Surrogate-model predictions

Calculations on cubic BaF2(111) on antifluorite Na2O(110) with ML-r2SCAN+rVV10 yield an interfacial work of separation of 0.76 J/m^2. With ML-r2SCAN+rVV10, we obtain for NaCl-type NaI(100) on cubic NaF(100) an interfacial work of separation of 0.29 J/m^2. Calculations on monoclinic TaSb2(20-1) on orthorhombic TlF(100) with ML-r2SCAN+rVV10 (remark: this method failed a lab check: work of separation) yield an interfacial work of separation of 0.39 J/m^2. With ML-r2SCAN+rVV10, we obtain for an Ir(001) coating on KCl(110) (rock salt structure) (remark: this method failed a lab check: a work of adhesion's change between two substrates) an interfacial work of separation of 0.65 J/m^2. Calculations on trigonal Ti3O(0001) on orthorhombic Ni2Si(001) with ML-r2SCAN+rVV10 yield an interfacial work of separation of 4.89 J/m^2. Calculations on Os(0001) on Al-ended Nb2AlC(0001) (211 MAX structure) with ML-r2SCAN+rVV10 (remark: this method has passed no lab check, and failed one on pairs that react) yield an interfacial work of separation of 4.75 J/m^2. Calculations on hexagonal Tc(10-10) on hexagonal VB2(10-11) with ML-r2SCAN+rVV10 yield an interfacial work of separation of 4.6 J/m^2. Calculations on trigonal TiS2(0001) on cubic Rb2PtCl6(111) with ML-r2SCAN+rVV10 yield an interfacial work of separation of 0.26 J/m^2.